Estimated by a model fitted to DFT

## monoclinic HfO2, Al_Hf-Cu_Hf
ML-predicted HSE06 hybrid DFT results
E_b for Al_Hf^× + Cu_Hf^• → (Al_Hf-Cu_Hf)^• (energy released on pairing): 1.17 eV

## β-Ga2O3, N_O-O_i
estimated HSE06 hybrid DFT results
E_b for N_O^• + O_i^× → (N_O-O_i)^• (energy released on pairing): 1.26 eV

## c-In2O3, Ca_In-Li_i
surrogate HSE06 hybrid DFT results
E_b for Fermi energy at mid-gap (energy released on pairing): 0.56 eV

## zinc-blende CdTe in F-43m, Ag on Cd's site next to Si on Cd's site
ML-HSE06 hybrid DFT results
E_b for Ag_Cd′ + Si_Cd^•• → (Ag_Cd-Si_Cd)^• (energy released on pairing): 0.64 eV

## alpha-quartz SiO2 in P3_221, no. 154, Sn_Si-Be_i
ML-estimated HSE06 hybrid DFT results
E_b for Sn_Si^× + Be_i^•• → (Sn_Si-Be_i)^•• (energy released on pairing): 0.24 eV

## hexagonal BN, Be_B-Re_B
surrogate HSE06 hybrid DFT results
E_b for Fermi energy at the valence band edge (energy released on pairing): 1.44 eV

## wurtzite AlN in P63mc, As on N's site next to interstitial C
ML-predicted HSE06 hybrid DFT results
E_b for As_N^•• + C_i^•• → (As_N-C_i)^•••• (energy released on pairing): 0.87 eV

## zinc-blende GaAs in F-43m, F on As's site next to Na on Ga's site
estimated HSE06 hybrid DFT results
E_b for F_As^•• + Na_Ga′′ → (F_As-Na_Ga)^× (energy released on pairing): 2.56 eV

## hexagonal GaN, W_Ga-Cl_i
estimated HSE06 hybrid DFT results
E_b for W_Ga^× + Cl_i′ → (W_Ga-Cl_i)′ (energy released on pairing): 1.06 eV

## beta-SiC, Sc_C-Sc_Si
estimated HSE06 hybrid DFT results
E_b for Sc_C^× + Sc_Si′ → (Sc_C-Sc_Si)′ (energy released on pairing): 0.8 eV

## monoclinic ZnGaInO4 in P2/m, no. 10, Si_Zn-O_i, atomically ordered alloy
ML-HSE06 hybrid DFT results
E_b for Fermi energy at mid-gap (energy released on pairing): 0.15 eV

## α-Al2O3, Li_Al-N_O
ML-estimated HSE06 hybrid DFT results
E_b for Li_Al′′ + N_O′ → (Li_Al-N_O)′′′ (energy released on pairing): -1.43 eV

## zinc-blende SiGe in F-43m, no. 216, B_Si-O_Ge, atomically ordered alloy
ML-HSE06 hybrid DFT results
E_b for B_Si′ + O_Ge^× → (B_Si-O_Ge)′ (energy released on pairing): 0.35 eV

## 3C-GaP, Ni_Ga-F_i
ML-estimated HSE06 hybrid DFT results
E_b for Fermi energy at the valence band edge (energy released on pairing): 0.39 eV

## wurtzite ZnO in P6_3mc, no. 186, Mg_Zn-Mg_Zn
surrogate HSE06 hybrid DFT results
E_b for Mg_Zn^× + Mg_Zn^× → (Mg_Zn-Mg_Zn)^× (energy released on pairing): -0.01 eV

## rutile SnO2 in P42/mnm, La on Sn's site next to Na on Sn's site
estimated HSE06 hybrid DFT results
E_b for La_Sn^× + Na_Sn^• → (La_Sn-Na_Sn)^• (energy released on pairing): 1.85 eV

## monoclinic ZrO2, In_Zr-Sr_Zr
surrogate HSE06 hybrid DFT results
E_b for Fermi level at the host's own trapped hole's level (energy released on pairing): 0.26 eV

## wurtzite BeO in P6_3mc, no. 186, C_Be-Ca_Be
surrogate HSE06 hybrid DFT results
E_b for Fermi energy at mid-gap (energy released on pairing): 0.64 eV

## HfZrO4 in Pc, Ga on Hf's site next to Sc on Hf's site, an ordered alloy
ML-predicted HSE06 hybrid DFT results
E_b for Ga_Hf′ + Sc_Hf′ → (Ga_Hf-Sc_Hf)′′ (energy released on pairing): -0.09 eV

## A-type La2O3, Cd_La-Na_i
estimated HSE06 hybrid DFT results
E_b for Cd_La^• + Na_i^• → (Cd_La-Na_i)^•• (energy released on pairing): 0.43 eV

## 2H-WS2, v_W-Mn_i
surrogate HSE06 hybrid DFT results
E_b for v_W′′ + Mn_i^× → (v_W-Mn_i)′′ (energy released on pairing): 3.18 eV

## 2H-WSe2, Ti_W-v_W
surrogate HSE06 hybrid DFT results
E_b for Ti_W^× + v_W^× → (Ti_W-v_W)^× (energy released on pairing): 0.89 eV

## orthorhombic Si2N2O in Cmc2_1, no. 36, C_N-Mo_Si
estimated HSE06 hybrid DFT results
E_b for C_N^× + Mo_Si^× → (C_N-Mo_Si)^× (energy released on pairing): 1.28 eV

## tetragonal ZrSiO4 in I4_1/amd, no. 141, Cd_Zr-Zn_Zr
estimated HSE06 hybrid DFT results
E_b for Cd_Zr′ + Zn_Zr^× → (Cd_Zr-Zn_Zr)′ (energy released on pairing): 0.68 eV

## zircon-type HfSiO4, P_Si-Sn_Si
surrogate HSE06 hybrid DFT results
E_b for neutral defects (energy released on pairing): 0.74 eV

## diamond-cubic Ge in Fd-3m, no. 227, O_Ge-Te_Ge
surrogate HSE06 hybrid DFT results
E_b for Fermi energy at the conduction band edge (energy released on pairing): 2.25 eV

## B3 AlAs, Fe_Al-H_i
surrogate HSE06 hybrid DFT results
E_b for Fermi energy at mid-gap (energy released on pairing): 0.99 eV

## diamond cubic Si, Mn_i-N_i
surrogate HSE06 hybrid DFT results
E_b for Mn_i^• + N_i′ → (Mn_i-N_i)^× (energy released on pairing): 2.37 eV

## rutile TiO2 in P42/mnm, B on Ti's site next to Y on Ti's site
ML-estimated HSE06 hybrid DFT results
E_b for Fermi energy at mid-gap (energy released on pairing): 0.26 eV

## rhombohedral LaAlO3 in R-3c, Mg on Al's site next to Zr on La's site
ML-HSE06 hybrid DFT results
E_b for Mg_Al^× + Zr_La^• → (Mg_Al-Zr_La)^• (energy released on pairing): 0.35 eV

## rock-salt MgO, H_i-Li_i
estimated HSE06 hybrid DFT results
E_b for H_i^• + Li_i^• → (H_i-Li_i)^•• (energy released on pairing): -0.22 eV

## β-Si3N4 in P63/m, interstitial Li next to interstitial Li
estimated HSE06 hybrid DFT results
E_b for Fermi energy at the conduction band edge (energy released on pairing): 0.18 eV